Surrogate-model predictions for materials that may not exist:

- TiSe(10-10) deposited on InSe(0001) [P6$_3$/mmc]: ML-r²SCAN+rVV10 with HSE06 band edges (remark: this method failed a lab check) φ$_{Bn}$ -0.28 eV
- amorphous Ta35Sb34S31: ML-DFT-r2SCAN (remark: a learned potential made the glass) low-frequency dielectric constant 22.6